InAl$_{3}$Sr$_{2}$Ba$_{2}$O$_{10}$ (space group C2/c, monoclinic), iodine atom occupying an oxygen lattice site (I$_{\mathrm{O}}$) by ML-HSE06 (remark: further charges may be stable) -> transition level ε(0/−1) measured from the VBM 4.41 eV
C$_{24}$H$_{26}$Co (space group P-1, triclinic), carbon interstitial (C$_{\mathrm{i}}$) by ML-DD-RSH-CAM (remark: further charges may be stable) -> transition level ε(0/−1) measured from the VBM 3.49 eV
Zn$_{2}$CdTe$_{3}$ (space group Cc, monoclinic), antisite zinc on the tellurium sublattice (Zn$_{\mathrm{Te}}$) by ML-r²SCAN+rVV10 with HSE06 band edges (remark: further charges may be stable) -> transition level ε(0/−1) measured from the VBM 1.38 eV
KPrCdS3 (space group R3m), N on S's site by ML-HSE06 (remark: further charges may be stable; 4f levels left out) -> transition level ε(0/−1) measured from the VBM 0.94 eV
Ag3Cu3P2S8 (space group P1), Si on S's site by ML-r²SCAN with HSE06 band edges (remark: further charges may be stable) -> transition level ε(0/−1) measured from the VBM 1.13 eV
Ga$_{3}$Al$_{3}$B$_{2}$N$_{8}$ (space group P-1, triclinic), nitrogen vacancy defect (Vac$_{\mathrm{N}}$) by ML-HSE06 (remark: further charges may be stable) -> transition level ε(0/−1) measured from the VBM 3.88 eV
Ca3BiAs (space group Pmmn), Si on As's site by ML-r²SCAN with HSE06 band edges (remark: further charges may be stable) -> transition level ε(0/−1) measured from the VBM 0.30 eV
Bi$_{2}$Sr$_{2}$O$_{5}$ (space group P2$_{1}$/m, monoclinic), lithium atom occupying a strontium lattice site (Li$_{\mathrm{Sr}}$) by ML-HSE06 (remark: further charges may be stable) -> transition level ε(0/−1) measured from the VBM 0.84 eV
Y2Si2O7 (space group P21/c), Co on Y's site by ML-HSE06 (remark: further charges may be stable) -> transition level ε(0/−1) measured from the VBM 1.94 eV
BiMgSr$_{2}$Sb (space group Cmc2$_{1}$, orthorhombic), germanium atom occupying an antimony lattice site (Ge$_{\mathrm{Sb}}$) by ML-r²SCAN+rVV10 with HSE06 band edges (remark: further charges may be stable) -> transition level ε(0/−1) measured from the VBM 0.25 eV
In$_{2}$Se$_{2}$S (space group I4$_{1}$md, tetragonal), magnesium atom occupying an indium lattice site (Mg$_{\mathrm{In}}$) by ML-DD-RSH-CAM (remark: further charges may be stable) -> transition level ε(0/−1) measured from the VBM 1.04 eV
Al$_{14}$Mg$_{3}$O$_{24}$ (space group Cm, monoclinic), beryllium atom occupying an aluminum lattice site (Be$_{\mathrm{Al}}$) by ML-HSE06 (remark: further charges may be stable) -> transition level ε(0/−1) measured from the VBM 1.01 eV
pyrite-type PtN$_{2}$, arsenic atom occupying a nitrogen lattice site (As$_{\mathrm{N}}$) by ML-r²SCAN with HSE06 band edges (remark: further charges may be stable) -> transition level ε(0/−1) measured from the VBM 2.40 eV
Sr$_{3}$P$_{4}$S$_{3}$Br$_{3}$ (space group Pnma, orthorhombic), sulfur vacancy defect (Vac$_{\mathrm{S}}$) by ML-HSE06 (remark: further charges may be stable) -> transition level ε(0/−1) measured from the VBM 2.75 eV
CrKSeS (space group R3m, rhombohedral), chromium vacancy defect (Vac$_{\mathrm{Cr}}$) by ML-r²SCAN+rVV10 with HSE06 band edges (remark: further charges may be stable) -> transition level ε(0/−1) measured from the VBM 0.79 eV
Ca2GeS4 (space group Pnma), S on Ge's site by ML-DD-RSH-CAM (remark: further charges may be stable) -> transition level ε(0/−1) measured from the VBM 2.89 eV
Sn$_{3}$O$_{4}$ (space group P2$_{1}$/c, monoclinic), arsenic atom occupying an oxygen lattice site (As$_{\mathrm{O}}$) by ML-HSE06 (remark: further charges may be stable) -> transition level ε(0/−1) measured from the VBM 1.07 eV
Cd3(VO4)2 (space group P21/c), Li on Cd's site by ML-DD-RSH-CAM (remark: further charges may be stable) -> transition level ε(0/−1) measured from the VBM 1.63 eV
HgLaPO (space group P4/nmm, tetragonal), lanthanum vacancy defect (Vac$_{\mathrm{La}}$) by ML-r²SCAN with HSE06 band edges (remark: further charges may be stable) -> transition level ε(0/−1) measured from the VBM 0.06 eV
ZnSrO$_{2}$ (space group Pnma, orthorhombic), nitrogen atom occupying an oxygen lattice site (N$_{\mathrm{O}}$) by ML-r²SCAN with HSE06 band edges (remark: further charges may be stable) -> transition level ε(0/−1) measured from the VBM 2.11 eV
CaGeO$_{3}$ (space group P-1, triclinic), tantalum atom occupying a germanium lattice site (Ta$_{\mathrm{Ge}}$) by ML-r²SCAN with HSE06 band edges (remark: further charges may be stable) -> transition level ε(0/−1) measured from the VBM 4.59 eV
ZnMg$_{3}$O$_{4}$ (space group Pm-3m, cubic), zirconium atom occupying a magnesium lattice site (Zr$_{\mathrm{Mg}}$) by ML-r²SCAN with HSE06 band edges (remark: further charges may be stable) -> transition level ε(0/−1) measured from the VBM 4.34 eV
AlSrLiSb$_{2}$ (space group P3m1, trigonal), carbon atom occupying an antimony lattice site (C$_{\mathrm{Sb}}$) by ML-HSE06 (remark: further charges may be stable) -> transition level ε(0/−1) measured from the VBM 0.00 eV
Ba$_{8}$Al$_{10}$O$_{41}$Bi$_{12}$ (space group P-1, triclinic), oxygen vacancy defect (Vac$_{\mathrm{O}}$) by ML-DD-RSH-CAM (remark: further charges may be stable) -> transition level ε(0/−1) measured from the VBM 4.73 eV